Machine-learning estimates, not calculations

| compound | functional | remark | work of separation [J/m^2] |
|---|---|---|---|
| bcc K(110)/C49 ZrSi2(001) | ML-estimated r²SCAN+rVV10 | - | 0.83 |
| cubic Cu3Au(100)/hexagonal Pm(0001) | ML-estimated r²SCAN+rVV10 | - | 2.97 |
| Fm-3m PbS(110) on R-3m RbLuO2(0001) | ML-estimated r²SCAN+rVV10 | - | 0.37 |
| P42/mnm TaO2(100) on Pca21 ZrO2(100) | ML-estimated r²SCAN+rVV10 | this method failed a lab check: work of separation | 1.98 |
| Rh(001) deposited on SnO(001) | ML-estimated r²SCAN+rVV10 | this method failed a lab check: a work of adhesion's change between two substrates | 2.38 |
| anti-ThCr2Si2-type Gd2BiO2(103)/orthorhombic InS(010) | ML-estimated r²SCAN+rVV10 | this method failed a lab check: work of separation | 1.24 |
| cubic ZrB12(110)/B2 TbMg(100) | ML-estimated r²SCAN+rVV10 | - | 3.84 |
| cubic TiIr3(110)/rhombohedral RbSmO2(10-14) | ML-estimated r²SCAN+rVV10 | this method failed a lab check: work of separation | 1.54 |
| Fm-3m Co2MnSi(111) on P-6m2 WC(10-10) | ML-estimated r²SCAN+rVV10 | - | 4.73 |
| hexagonal Mg(10-11)/fcc Pt(111) | ML-estimated r²SCAN+rVV10 | - | 3.87 |
| cubic ScSb(100)/tetragonal AgGaSe2(110) | ML-estimated r²SCAN+rVV10 | this method failed a lab check: work of separation | 0.76 |
| cubic ScPt(110)/hexagonal ZnO(10-10) | ML-estimated r²SCAN+rVV10 | this method failed a lab check: work of separation | 2.03 |
| fluorite-type PtIn2(110)/cubic BP(110) | ML-estimated r²SCAN+rVV10 | this method failed a lab check: work of separation | 1.82 |
| Cu(111) deposited on TiAl-terminated Ti3AlC(111) | ML-estimated r²SCAN+rVV10 | this method has passed no lab check, and failed one on pairs that react | 3.69 |
| Pm-3m BaMoO3(100) on Fm-3m InTe(100) | ML-estimated r²SCAN+rVV10 | - | 1.04 |
| half-Heusler LiAlSi(110)/orthorhombic Ag2SO4(011) | ML-estimated r²SCAN+rVV10 | - | 1.92 |